Estimated by a model fitted to DFT

compound	symmetry	case	theory	remark	result
α-quartz silica	P3221	interstitial Na atom complexed with substitutional Y on the Si site	surrogate HSE	shallow levels aren't counted	(0/2-) CTL above the VBM 7.38 eV
orthorhombic hafnium oxide (HfO2)	Pca21	substitutional Si on the Hf site complexed with substitutional As on the O site	estimated HSE	shallow levels aren't counted	(7+/5+) CTL above the VBM 0.89 eV
BN	F-43m	F on N's site next to Si on B's site	ML-predicted HSE	shallow levels aren't counted	acceptor ionization energy (0/-) 4.37 eV
diamond cubic Si	Fd-3m	Ag on Si's site next to B on Si's site	ML-HSE	shallow levels aren't counted	(+/0) CTL above the VBM 0.08 eV